Surrogate-model predictions

Crystal	Method	Remark	Work of separation [J/m²]
cubic RuAl(100)/hexagonal MoP(10-11) interface	surrogate r2SCAN+rVV10	-	5.09
hexagonal V2AlC(0001)/scheelite HfGeO4(001) interface	surrogate r2SCAN+rVV10	this method failed a lab check: work of separation	3.31
α-Th(111)/cubic SrZrO3(100) interface	surrogate r2SCAN+rVV10	this method failed a lab check: work of separation	1.39
hexagonal Pt2Ge(10-10)/trigonal Ti6O(10-10) interface	surrogate r2SCAN+rVV10	-	5.17
rhombohedral KHoS2(10-14)/tetragonal La2O2Te(102) interface	surrogate r2SCAN+rVV10	-	0.87
Pm-3m ScPd3(100) on Fd-3m LaRu2(100)	surrogate r2SCAN+rVV10	-	3.36
D88 Ti5Si3(10-10)/simple cubic Po(100) interface	surrogate r2SCAN+rVV10	-	2.49
cubic HfC(100)/hexagonal V2AlC(0001) interface	surrogate r2SCAN+rVV10	-	3.94
cubic LaCd(110)/cubic Pr2O3(100) interface	surrogate r2SCAN+rVV10	this method failed a lab check: work of separation	1.52
Au(001) on TiSi2(001) (C49 structure)	surrogate r2SCAN+rVV10	this method has passed no lab check, and failed one on pairs that react	2.69
P-3m1 PtTe2(0001) on I4/mmm Ba2HfS4(110)	surrogate r2SCAN+rVV10	this method failed a lab check: work of separation	0.31
α-W(110)/cubic AlSb(110) interface	surrogate r2SCAN+rVV10	this method failed a lab check: work of separation	2.62
monoclinic Pt6Si5(001)/cubic BN(110) interface	surrogate r2SCAN+rVV10	this method failed a lab check: work of separation	1.26
hexagonal Ru(10-10)/trigonal SrZn2As2(10-11) interface	surrogate r2SCAN+rVV10	this method failed a lab check: work of separation	2.28
Fm-3m CaF2(111) on Fd-3m Si(100)	surrogate r2SCAN+rVV10	-	0.58
rhombohedral NiBr2(0001)/cubic SnTe(100) interface	surrogate r2SCAN+rVV10	-	0.28